Surrogate-model predictions for materials that may not exist (not simulated directly):

compound  symmetry  functional  energy of formation [eV per atom]
La<sub>24</sub>Al<sub>5</sub>V<sub>6</sub>Ni  P-62m  ML-r2SCAN  -0.05